Please note that all values here are machine-learned estimates of the indicated method's results, not actual calculations or measurements. Some random noise has been added.

For a system consisting of Zn on Si's site next to interstitial O in diamond cubic Si (Fd-3m), the estimated HSE E_b (positive means attraction) for neutral defects is 0.97 eV.
For the interstitial binding energy (relative to the existing neutral cluster and a distant neutral interstitial, positive if bound) of the vacancy-dopant cluster C4V in Si-I with the Au_i defect attached, estimated HSE yields 4.1 eV.
Modelling S on Si's site next to interstitial N in zinc-blende SiGe (F-43m, an ordered alloy) with estimated HSE, one finds that the E_bind (isolated defects minus complex) for neutral pair from neutral constituents is 1.0 eV.
The estimated HSE prediction for the binding energy for neutral defects (positive if bound) of a nearest-neighbor Sn_Ge–Hf_i pair in zinc-blende Si0.5Ge0.5 (an ordered alloy) is 0.44 eV.
Turning to substitutional cadmium on the silicon site adjacent to substitutional hydrogen on the silicon site in zinc-blende Si0.5Ge0.5 (an ordered alloy), the estimated HSE pair binding energy (energy cost of separating the pair) for neutral defects amounts to about 1.18 eV.
If you need the total binding energy (neutral cluster relative to all its separate neutral parts, positive if bound) for a vacancy decorated with one S and two B on adjacent substitutional sites in Ge (germanium), estimated HSE gives 2.84 eV.
The value we adopt for the estimated HSE pair binding energy (neutral defects, isolated defects minus complex) of a substitutional W atom paired with a substitutional Mn atom in diamond cubic silicon is 1.6 eV.
System: the Zn3MgV cluster in diamond cubic Si (Fd-3m); functional: estimated HSE; total neutral-cluster binding energy: 6.7 eV.
